Surrogate-model predictions

estimated r2SCAN+rVV10 predicts that the Ba(110)/TaN-terminated TaN(10−11) (tungsten carbide structure) interface (remark: this method has passed no lab check, and failed one on pairs that react) has a work of interfacial separation per unit area of 2.14 J/m^2.

estimated r2SCAN+rVV10 gives tetragonal BaTiO3(110) on top of LaOF(001) an interface separation energy of 1.65 J/m^2.

estimated r2SCAN+rVV10 gives CrO2(100) on top of monoclinic Al2O3(100) (remark: this method failed a lab check: work of separation) an interface separation energy of 0.8 J/m^2.

estimated r2SCAN+rVV10 predicts that Pm-3m TbMg(110) on P-3m1 SrMg2N2(0001) (remark: this method failed a lab check: work of separation) has an interface separation energy of 1.23 J/m^2.

estimated r2SCAN+rVV10 predicts that NbPd3(101) on top of Fe3Al2Si4(001) has an interface separation energy of 5.07 J/m^2.

estimated r2SCAN+rVV10 gives V5Si3(110) on top of LaTe(100) an interface separation energy of 1.9 J/m^2.

estimated r2SCAN+rVV10 gives Pnma Cr3C2(101) on P63/mmc AgAlO2(10-10) (remark: this method failed a lab check: work of separation) an interface separation energy of 2.1 J/m^2.

estimated r2SCAN+rVV10 predicts that Pnma BaCeO3(001) on Fm-3m Mg2Ge(110) has an interface separation energy of 1.71 J/m^2.

estimated r2SCAN+rVV10 gives ZrC(100) on top of Rb2PtC2(10-10) (remark: this method failed a lab check: work of separation) an interface separation energy of 0.33 J/m^2.

estimated r2SCAN+rVV10 gives NdZn(100) on top of Ti6Ge5(010) an interface separation energy of 2.67 J/m^2.

estimated r2SCAN+rVV10 gives ε-GaSe(0001) on top of La3TaO7(110) an interface separation energy of 0.3 J/m^2.

estimated r2SCAN+rVV10 predicts that cubic C(110) on top of MgS(100) has an interface separation energy of 0.57 J/m^2.